ML-r²SCAN predicts that the (Al_Cu + Cu_Al) defect complex in Be6AlV4Cu3Ge2 (space group C2/m) (charge: 0) has a defect formation energy E_form of a closely spaced antisite pair of 0.2 eV.
ML-r2SCAN+rVV10 gives non-crystalline As0.17S0.83 (remark: a learned potential made the glass) a Young modulus of 11 GPa.
ML-r2SCAN with HSE06's shift predicts that non-crystalline Nb0.49Ti0.45Zn0.06O2.185 (remark: a learned potential made the glass; this method failed a lab check) has a predicted optical gap E_opt from Tauc extrapolation of 4.1 eV.
ML-r²SCAN predicts that Pb2Pd(MoO3)2F2 (space group P2_1/c) has a hole mass of 1.9 m_0.
ML-r2SCAN+U predicts that the holmium gallium copper oxide HoGaCu6O12 (space group I4_1/a) (remark: 4f levels left out) has a predicted band gap of 0.8 eV.
ML-r²SCAN gives a-Fe0.69Ge0.18Si0.13 (remark: a learned potential made the glass; the modulus is about 15% above a fully relaxed glass's) a Young modulus of 136 GPa.
ML-r²SCAN gives the (100) surface of Mg21In14Cu3P39 (space group P212121) (from the bulk band edges) a VBM depth below vacuum of 5.0 eV.
ML-r2SCAN, quasi-harmonic to first order predicts that Cr2As3 (space group Pm-3m) has a mean linear thermal expansion coefficient at 300 K from r2SCAN of 13 ppm/°C.
ML-DD-RSH-CAM predicts that C on N's site in SrMg3SiN4 (space group I41/a) (remark: further charges may be stable) has a (+1/0) thermodynamic transition level above the valence band edge of 1.3 eV.
ML-r2SCAN+U predicts that the magnesium lead fluoride MgPbF4 (space group P-1) has an average electron effective mass of 0.8 m_0.
ML-r2SCAN with HSE06's shift predicts that non-crystalline HfAlOxNy (Hf:Al = 78:22, O:N = 72:28) (remark: a learned potential made the glass; this method failed a lab check) has a predicted optical gap E_opt from Tauc extrapolation of 3.8 eV.
ML-r²SCAN predicts that the sodium tantalum selenide Na2Ta3Se6 (space group R32) has a bulk modulus K of 57 GPa.
ML-r2SCAN+rVV10 gives non-crystalline Ag0.15Ge0.11Sb0.25Se0.49 (remark: a learned potential made the glass) a formation energy of -0.1 eV per atom.
ML-r²SCAN predicts that the silver nickel selenide AgNi2Se3 (space group P-3m1) has an enthalpy of formation of -0.3 eV per atom.
ML-r2SCAN+rVV10 predicts that bilayer Na2Pt(OH)6 (remark: this method failed a lab check) has a W_sep of 0.62 J/m².
ML-r²SCAN gives Zr5Te4/O-terminated diamond(111) an interfacial energy σ of -5.6 J/m².
ML-r²SCAN predicts that Hf3MnIr2 (space group P-3m1) has an enthalpy of formation of -0.7 eV per atom.
ML-r2SCAN+rVV10 predicts that SnSe monolayer on a Mo(111) electrode has a W_ad (unrelaxed) of 3.8 J/m².
ML-HSE06 + SOC predicts that the In0.25Ga0.75As0.1875Sb0.8125/ZnS0.25Se0.0625Te0.6875 heterojunction grown on InP(001) (remark: this method failed a lab check) has a hole barrier from In0.25Ga0.75As0.1875Sb0.8125 into ZnS0.25Se0.0625Te0.6875 of 1.1 eV.
ML-r2SCAN+U predicts that the Ni5GeO4(BO3)2 (010) surface (space group Pnma) has a surface energy of 1.5 J/m².
an ML model of a dielectric-dependent hybrid + SOC predicts that the β-Al0.25In0.25Ga1.5O3/β-(Al0.75In0.25)2O3 heterojunction grown on β-Al0.5In0.25Ga1.25O3(010) (remark: this method failed a lab check) has a hole barrier from β-Al0.25In0.25Ga1.5O3 into β-Al1.5In0.5O3 of 0.3 eV.
ML-r²SCAN predicts that intermetallic Sc4Ni3Pt2 (space group C2/m) has an enthalpy of formation of -0.8 eV per atom.
ML-r²SCAN gives Sr2NdCo4SbO8 (space group P2_1/m) (temperature: 300) an isotope-pure κ_ph at T = 300 K, averaged over directions (BTE, r2SCAN) of 2.6 W m-1 K-1.
ML-r2SCAN+rVV10 with HSE06 band edges predicts that Ru(0001) on Ta2O5(100) (B-type pentoxide structure) has an E_c − E_F at the interface of 1.2 eV.